ML estimates for known or invented materials

ordered Mg₀.₇₅Zn₀.₂₅Se(001) (I4̄2m, #121) was studied in ML-r2SCAN, where its ionization potential equals 6.34 eV. Within ML-r2SCAN, ZnNa₂Cl₂F₂(001) (C2/m, #12) is found to have an ionization potential of 7.41 eV. Ti₂Sn₄Te₂IrO₁₈(101) (P1̄, #2) was studied in ML-r2SCAN, where its ionization potential equals 5.67 eV. Within ML-r2SCAN, AuOs₂La₆O₁₄(0001) (P3̄, #147) is found to have an ionization potential of 3.96 eV. YFeTeO₆(110) (Pmn2₁, #31) was studied in ML-r²SCAN+U, where its ionization potential equals 6.30 eV. Within ML-r2SCAN, AGGS(021̄) (P1, #1) is found to have an ionization potential of 6.11 eV. The (011) surface of Li2GdBr5 (Pnma) was studied in ML-r2SCAN, where its ionization potential equals 7.40 eV. ordered Hg₀.₅Mg₀.₅S(112̄0) (R3m, #160) was studied in ML-r2SCAN, where its ionization potential equals 6.08 eV. Sr₂Si₁₂H₅C₁₂Cl₉(101̄) (C2/c, #15) was studied in ML-r2SCAN, where its ionization potential equals 5.53 eV. BaHfB₂O₆(101̄4) (R3̄, #148) was studied in ML-r2SCAN, where its ionization potential equals 6.21 eV. Within ML-r2SCAN, the (11-20) surface of SiC2 (R-3m) is found to have an ionization potential of 5.09 eV. Within ML-r²SCAN+rVV10, the (110) surface of Rb4NaVMoO4F8 (P-1) is found to have an ionization potential of 5.88 eV. Within ML-r2SCAN, the (10-11) surface of Cs2Gd2TeS3 (P3m1) is found to have an ionization potential of 3.80 eV. Within ML-r²SCAN+rVV10, RuBa₂H₆(111) (Fm3̄m, #225) is found to have an ionization potential of 2.71 eV. Within ML-r2SCAN, the (001) surface of Th2ZrO6 (C2/c) is found to have an ionization potential of 6.11 eV. Within ML-r2SCAN, Al₄GeO₈(001) (C2/m, #12) is found to have an ionization potential of 7.42 eV.